| Compound | Method | Remark | Electron barrier from the first layer into the second [eV] |
|---|---|---|---|
| Hg0.0625Zn0.625Cd0.3125S/Ge interface, coherently strained to (001)-oriented ZnSe | ML-HSE06+SOC | this method failed a lab check | 0.19 |